Ca2Ti2CoO7 [P-421m] has an ML-estimated static dielectric constant of 27.